We used a machine-learned model to estimate what the named method would give for every value below; these are not calculations or measurements. Some random noise has been added.

[surrogate HSE06] The neutral-state binding energy for the first-neighbour pair formed by Be substituting for Si and Bi occupying one N site in Si3N4 (P63/m) is 4.2 eV.
Surrogate r2SCAN predicts the interfacial dopant segregation energy for the O_i defect in the interfacial region of CoSi2/Si(111) (remark: an idealized interface) to be 0.0 eV.
In the surrogate HSE06 description of a defect pair in wurtzite AlN with Sb on the N sublattice next to one Sb atom in place of a host N atom, the defect-pair binding energy (all species neutral, positive for attraction) is 1.22 eV.
With the surrogate r2SCAN functional, the interface segregation energy (lowest-energy interface site minus semiconductor bulk site) for a single Ge atom replacing Si at the ZrSi2/Si(110) interface (remark: an idealized interface) works out to -0.6 eV.
With surrogate HSE06, the pairwise binding energy for one Ga atom in place of a host Ge atom with Sn at a site normally held by Ge as its nearest neighbour in Ge (remark: all defects neutral) is -0.08 eV.
With exchange and correlation described by surrogate r2SCAN, the work of separation (relaxed separated slabs minus the joined interface, per unit area, with the impurity on its preferred side) for Re(0001) on wurtzite-type ZnO(10-10) with 12.9 atoms/nm² of S where the two meet (remark: not checked against measurements) is 0.39 J/m².
When the O_Ge substitutional defect adjacent to a single N atom replacing Ge in germanium is treated with surrogate HSE06, the binding energy (separated minus paired, all defects neutral) is 2.0 eV.
For the work of separation (relaxed separated slabs minus the joined interface, per unit area, with the impurity on its preferred side) of an overlayer of Ir(001) on rock salt-type NaF(001) with 9.6 atoms of P per square nanometre at the buried interface (remark: this method failed a lab check: a work of adhesion's change between two substrates), surrogate r2SCAN+rVV10 yields about 0.5 J/m².
What does surrogate HSE06 give for the defect-pair binding energy of the 1NN complex of one C atom in place of a host O atom with Nb substituting for Cu in Cu2O (remark: all defects neutral)? 1.96 eV.
Within the surrogate r2SCAN approximation, the segregation energy (dopant energy at the best interface site minus that inside the semiconductor) for the NbSi2/SiGe(110) interface with the Sb-on-Si substitution (remark: an idealized interface) takes the value -1.1 eV.
Estimated work of adhesion (energy per area to part the interface into relaxed surfaces, leaving the impurity where the energy is lower) for an overlayer of Be(0001) on KBr(110) (rock salt structure) with 3.9 atoms of S per square nanometre at the buried interface (remark: this method failed a lab check: a work of adhesion's change between two substrates) (surrogate r2SCAN+rVV10): 0.09 J/m².
The surrogate HSE06 result for the pairwise binding energy of substitutional Cu on the Ge site and the B_Ge substitutional defect side by side in Ge (remark: all defects neutral) is 0.0 eV.
Q: What is the surrogate r2SCAN+rVV10 relaxed separation work (lower of the values for leaving the impurity on the film or on the substrate) for Au(111) on RuO2(110) (rutile structure) with a sheet density of 6.8e14 Cr atoms per cm² trapped beneath the film (remark: this method has passed no lab check, and failed one on pairs that react)? A: about 1.6 J/m².
Within the surrogate r2SCAN approximation, the segregation energy (energy change on moving the dopant from inside the semiconductor to its most stable interface site) for N on the Si sublattice located at the Si(111)/Nb3In boundary (remark: an idealized interface) takes the value -2.76 eV.
The surrogate r2SCAN result for the segregation energy (minimum dopant energy over interface sites minus its energy within the semiconductor) of Cr at an interstitial site at the Si(111) face beneath a layer of ZrIr3 (remark: an idealized interface) is -1.8 eV.
